## C5Al2Si7 (C2/m)
ML-r²SCAN results
ωp: 1.73 eV

## monoclinic KGdW2O8 (Pm, monoclinic)
ML-r²SCAN results
mh*: 4.6 m0

## TaMo2Ga2B4 (Immm)
ML-r²SCAN results
bulk modulus: 240 GPa

## rhombohedral Sb (R-3m, rhombohedral), dilute Sn dopant
ML-r2SCAN+rVV10 results
solution enthalpy referenced to the pure solute element: 0.05 eV

## vanadium in cobalt at 550 K
ML-r²SCAN results
free energy change per solute atom on segregation from the bulk to grain boundaries: -0.18 eV

## monoclinic MnPd8Zn2 (C2/m, monoclinic)
ML-r²SCAN results
predicted energy gap: 0.00 eV

## Mg31SnP48 (Cm)
ML-r²SCAN results
predicted energy gap: 1.26 eV

## tetragonal La2Zr2Cu2O (I4/mmm, tetragonal)
ML-r²SCAN results
predicted energy gap: 0.00 eV